# Values estimated by a neural network for materials that may not exist (not first-principles results)

tetragonal BaTe2(112) with a tetragonal TaP(001) overlayer; ML-r2SCAN+rVV10 with HSE06 band edges (remark: this method failed a lab check); n-type Schottky barrier: 0.54 eV